Neural-network predictions for possibly hypothetical materials (not simulated directly):

Task: estimate the ML-r2SCAN+rVV10 result for orthorhombic BaCaMgP2 (010) (Cmc21, no. 36).
Answer: E_vac − E_VBM 3.00 eV